Neural-network predictions for possibly hypothetical materials (not first-principles results)

Compound	Symmetry	Functional	mh* (∥ c) [m_e]
C6H8TlKN4	Cmc21	ML-r2SCAN+rVV10	2.81
LuGeSbO₆	P3̄1c	ML-r2SCAN+U	2.90